Values estimated by a neural network for known or invented materials (not simulated directly).

When amorphous As34Ge66 is calculated with ML-r2SCAN with HSE06's shift (remark: a learned potential made the glass; this method failed a lab check), the predicted Tauc-plot optical bandgap is 0.49 eV.
We ran ML-r2SCAN with HSE06's shift on amorphous Si13Se73Ge14 (remark: a learned potential made the glass; this method failed a lab check) and found that its predicted Tauc-plot optical bandgap is 1.78 eV.
When SiMgOxNy glass (Si:Mg = 63:37, O:N = 15:85) is calculated with ML-r2SCAN with HSE06's shift (remark: a learned potential made the glass; this method failed a lab check), the predicted Tauc-plot optical bandgap is 4.46 eV.
When HfZrAlOxNy glass (Hf:Zr:Al = 53:37:10, O:N = 68:32) is calculated with ML-r2SCAN with HSE06's shift (remark: a learned potential made the glass; this method failed a lab check), the predicted Tauc-plot optical bandgap is 3.50 eV.